Estimates for ideal, clean interfaces

[estimated r2SCAN+rVV10] orthorhombic niobium monoboride (010)/tetragonal CuAu(001) junction: work of separation = 4.3 J/m2
[estimated r2SCAN+rVV10] C15 ZrW2(110)/marcasite-type nickel diantimonide (010) junction: work of separation = 3.6 J/m2
[estimated r2SCAN+rVV10] Au(111) on C-ended Ti3AlC(001) (antiperovskite structure) (remark: this method has passed no lab check, and failed one on pairs that react): work of separation = 2.6 J/m2
[estimated r2SCAN+rVV10] lithium(110) on a platinum silicide (111) (MnP structure) substrate (remark: this method has passed no lab check, and failed one on pairs that react): work of separation = 2.5 J/m2
[estimated r2SCAN+rVV10] bcc niobium(110)/orthorhombic BaB2Se6(001) junction (remark: this method failed a lab check: work of separation): work of separation = 2.7 J/m2
[estimated r2SCAN+rVV10] rutile ruthenium dioxide (101)/CsCl-type TmTl(110) junction: work of separation = 3.3 J/m2
[estimated r2SCAN+rVV10] β-Mo2N(101)/c-BN(110) junction (remark: this method failed a lab check: work of separation): work of separation = 2.8 J/m2
[estimated r2SCAN+rVV10] hexagonal scandium diboride (10-11)/fcc silver(100) junction: work of separation = 2.3 J/m2
[estimated r2SCAN+rVV10] Pn-3m Cu2O(110) on R-3 Ba2BiSbO6(10-14): work of separation = 1 J/m2
[estimated r2SCAN+rVV10] cubic ScPt(111)/α-Pa(110) junction: work of separation = 3.6 J/m2
[estimated r2SCAN+rVV10] Pnma LaFeO3(100) on Fm-3m Mg2Si(110): work of separation = 1.7 J/m2
[estimated r2SCAN+rVV10] β-Ba2TiO4(010)/zircon-type yttrium orthovanadate (110) junction: work of separation = 1.2 J/m2